Surrogate-model predictions

| Crystal | Symmetry | Case | Method | Binding energy (positive if they attract) (C_O(-2) + In_Si(-1) → C_O–In_Si(-3)) [eV] |
|---|---|---|---|---|
| Si2N2O | Cmc21 | C on O's site next to In on Si's site | ML-HSE06 | -1.39 |